Calculated results with some random noise added

Se on the Si site paired with an O atom at an interstitial site in diamond cubic Si (Fd-3m) was studied in approximate HSE06, where its ε(+2/+1) measured down from the conduction band edge equals 0.43 eV.
The Y_Al-V_Al complex in wurtzite AlN was studied in approximate HSE06 (remark: Y_Al–v_Al(+1) can rearrange into a lower defect; Y_Al–v_Al can rearrange into a lower defect; the host may rearrange around Y_Al–v_Al(+1)), where its energy of the +1/0 transition below the conduction band bottom equals 4.69 eV.
Ga at a Si site next to a F_i interstitial in 4H-SiC was studied in approximate HSE06 (remark: at or just beyond a band edge in HSE06), where its transition level below conduction band (+1/0) equals 2.9 eV.
Within approximate HSE06, the Ge_Si-Mg_Si pair in β-Si3N4 (remark: the host may rearrange around Ge_Si–Mg_Si(+1)) is found to have a charge transition level (+1/0) below the conduction band minimum of 6.36 eV.
Zr on La's site in A-La2O3 was studied in approximate HSE06, where its distance of the +1/-1 level below the conduction band equals 0.44 eV.
The Si vacancy in zircon, ZrSiO4 was studied in approximate HSE06 (remark: the host may rearrange around v_Si(-1); v_Si can rearrange into a lower defect), where its -1/-4 thermodynamic level below the CBM equals 3.73 eV.
The nearest-neighbour pair of an extra O atom between lattice sites and Ti at a site normally held by In in bixbyite In2O3 was studied in approximate HSE06, where its distance of the +1/-1 level below the conduction band equals 0.07 eV.
Within approximate HSE06, Li at a Ga site paired with Zn in place of one Ga atom in wurtzite GaN (remark: the host may rearrange around Li_Ga–Zn_Ga(0)) is found to have a 0/-1 transition level relative to the CBM (downward) of 2.15 eV.